Source of all values: a machine-learned model estimating the named method's output, not calculations or measurements. Some random noise has been added.

Checked the ML-estimated hybrid DFT (HSE06) association energy (> 0 is attractive) for neutral defects for interstitial Ru next to interstitial Zr in zinc-blende SiGe (F-43m, an ordered alloy) and got about 1.5 eV.
ML-estimated DFT (r2SCAN) segregation energy (negative when the best interface site is more stable than a site inside the semiconductor) for Se occupying one Si site at an interface site in the TaB (relaxed from COD 2310099)/SiGe(110) stack (remark: an idealized interface): -2.4 eV.
For B on a host lattice site at the a-Sn0.6Zn0.4O1.6/Si(100) interface (remark: an idealized interface; a learned potential made the glass), the ML-estimated DFT (r2SCAN) interfacial segregation energy (energy at the preferred interface site, taking the semiconductor interior as zero) is -0.61 eV.
As for a complex of a chlorine-on-antimony substitution and a silicon-on-antimony substitution (ClSb–SiSb) in zinc-blende gallium(III) antimonide, the binding energy (neutral pair from neutral constituents, positive means attraction) with ML-estimated hybrid DFT (HSE06) comes out at 0.8 eV.
